# Output of a DFT surrogate for materials that may not exist

1. GeO2 (space group P3121), Ni on Ge's site: ML-HSE (remark: further charges may be stable) transition level above valence band (+1/0) 0.78 eV
2. Ga₀.₂₅Al₀.₇₅P/In₀.₅₆₂₅Al₀.₀₆₂₅Ga₀.₃₇₅P heterojunction grown on GaAs(110): ML-HSE06 with spin–orbit coupling (remark: this method failed a lab check) electron barrier from the first layer into the second 0.20 eV
3. SrMg3Zr3O10 (space group Cmmm): ML-r2SCAN+U shear modulus 83 GPa
4. LaIr₂ contact to BeTe(001): ML-r2SCAN with HSE06 band edges (remark: this method failed a lab check) electron barrier 1.56 eV
5. double perovskite Ba₂CeIrO₆ (space group Fm-3m, #225): ML-r²SCAN mean lattice thermal conductivity with one isotope of each element at 300 K by the Boltzmann equation in r2SCAN 4.2 W/(m K)
6. KNb₀.₅Ta₀.₅O₃/Ba₀.₅Pb₀.₅Hf₀.₇₅Ti₀.₂₅O₃ heterojunction grown on La₀.₅Y₀.₅ScO₃(001): an ML model of a dielectric-dependent hybrid with spin–orbit coupling (remark: this method failed a lab check) hole barrier from the first layer into the second -0.64 eV
7. (010) Ba₂BiInS₅ surface (space group Cmc2₁, #36), from the bulk band edges: ML-HSE ionization potential 6.33 eV
8. Cr₂Te₂O₉ (space group P2₁/c, #14), point defect Te_Cr, in the growth that favours it most: ML-r2SCAN with HSE06 band edges (remark: further charges may be stable) formation energy with Fermi level in mid gap 1.06 eV
9. (0001) LaIn₂ surface (space group P6/mmm, #191): ML-r²SCAN work function 2.53 eV
10. CuGa₂ contact to CdZnTe₂(001): ML-r²SCAN interface energy 0.58 J/m²
11. Hf₂Si contact to 6H-SiC(0001): ML-r²SCAN interface energy 1.68 J/m²
12. a-Ba₀.₉₄Hf₀.₀₆O₁.₀₆: ML-r2SCAN+rVV10 (remark: a learned potential made the glass) density 5.65 g/cm³
13. Cu₂MgSe₂ (space group R-3m, #166): ML-r2SCAN+rVV10 mean lattice thermal conductivity with one isotope of each element at 300 K by the Boltzmann equation in r2SCAN 1.18 W/(m K)
14. (110) Sc₇AgO₁₂ surface (space group P4₂/mnm, #136), from the bulk band edges: ML-HSE ionization potential 6.81 eV
15. Cu₅Si₂Te₇ (space group I-4m2, #119), point defect V_Te⁰, Te-rich: ML-r²SCAN formation energy 1.88 eV
16. Ca4Ge5Sn2 (space group P2/m): ML-r²SCAN predicted band gap 0.00 eV